# ML estimates for possibly hypothetical materials (not first-principles results)

ML-r²SCAN+rVV10 gives monolayer PtSe2 on RhTe2 an unrelaxed work of adhesion of 0.38 J m-2.

ML-r²SCAN gives SrCu2SiS4 in I-42m, No. 121 (temperature: 300) an average lattice thermal conductivity κ_L at 300 K without isotope scattering (Boltzmann transport equation, r2SCAN) of 1.51 W/m·K.

ML-r²SCAN+rVV10 with HSE06 band edges gives antisite beryllium on the selenium sublattice in BeSe in Pnma, No. 62 (under the most favorable growth conditions for the defect) (remark: further charges may be stable) a defect formation enthalpy with the Fermi energy at midgap of 3.89 eV.

ML-r²SCAN+rVV10 predicts that La3Bi2Se in Pc, No. 7 has a bulk modulus B of 58 GPa.

ML-r²SCAN+rVV10 predicts that the MoTe2 monolayer/TaS2 interface has an unrelaxed work of adhesion of 0.36 J m-2.

ML-r²SCAN with HSE06 band edges predicts that Sb on Si's site in Mg5SiSb2 in R-3m (in the growth that favours it most) (remark: further charges may be stable) has a defect formation enthalpy with the Fermi energy at midgap of 0.02 eV.

ML-r²SCAN gives paired Ti-on-Zr and Zr-on-Ti antisites in ordered Ti0.875Zr0.125O2 in I-4m2, No. 119 (charge: 0) a ΔE for site exchange of a nearby atom pair of -0.14 eV.

ML-r²SCAN predicts that amorphous Mo75Ti12Si13 (remark: a learned potential made the glass; the modulus is about 15% above a fully relaxed glass's) has a Young modulus of 173 GPa.

ML-r²SCAN predicts that Mg2Zr8TaC5 in Pm-3m has a plasma frequency of 2.55 eV.

ML-r²SCAN gives Zr2Tl3FeAu18 in P4mm, No. 99 a formation energy per atom of -0.16 eV per atom.

ML-r²SCAN+U predicts that a (0 0 1)-oriented Fe2Si4O11 surface in P21, No. 4 (from the bulk band edges) has an ionization potential (IP) of 8.12 eV.

ML-r²SCAN+rVV10 gives Y(0001) on MgWO4(010) (wolframite structure) (remark: this method failed a lab check) a separation work of 2.09 J m-2.

ML-r²SCAN predicts that the GaAs(110)/ScIr2 interface has an interface energy per unit area of 0.39 J m-2.

ML-r²SCAN predicts that the (0001) surface of Li2Y2Ge2Mo9O24 in R3m has an ionization potential (IP) of 4.91 eV.

ML-r²SCAN predicts that Sb7Rh2S2 in Imm2 has an estimated E_gap of 0.00 eV.

ML-r²SCAN+rVV10 with HSE06 band edges gives P-43m Cu3TaTe4(100) on I-42d CdSnAs2(100) a valence band step from CdSnAs2 to Cu3TaTe4 of -0.33 eV.

ML-r²SCAN predicts that amorphous Zr69P20Si11 (remark: a learned potential made the glass) has a ΔE_form of -0.76 eV per atom.

ML-r²SCAN with hybrid band edges predicts that amorphous Mg0.7Sc0.3O1.15 on monolayer MoTe2 (remark: a learned potential made the glass; this method failed a lab check) has a conduction band offset (CBO, Mg0.7Sc0.3O1.15 relative to MoTe2) of 2.64 eV.

ML-r²SCAN gives Tb4Ge10Ir3Rh3 in P63/mcm, No. 193 a plasma frequency of 2.74 eV.

ML-r²SCAN with HSE06 band edges gives carbon at the oxygen position in AlSiO3 in P-31m, No. 162 (under the most favorable growth conditions for the defect) (remark: further charges may be stable) a defect formation enthalpy with the Fermi energy at midgap of 4.57 eV.

ML-r²SCAN predicts that paired Ta-on-Ba and Ba-on-Ta antisites in BaTa2O6 in P21/c, No. 14 (charge: 0) has a ΔE for site exchange of a nearby atom pair of 5.59 eV.

ML-r²SCAN gives Hf3PdMg in I4mm, No. 107 a formation energy per atom of -0.30 eV per atom.

ML-r²SCAN+rVV10 predicts that bilayer NbFeTe4 (remark: this method failed a lab check) has a work of adhesion (W_ad) of 0.365 J m-2.

ML-r²SCAN gives paired Pd-on-P and P-on-Pd antisites in Y3Pd4P4 in I-43m, No. 217 (charge: 0) a ΔE for site exchange of a nearby atom pair of 2.16 eV.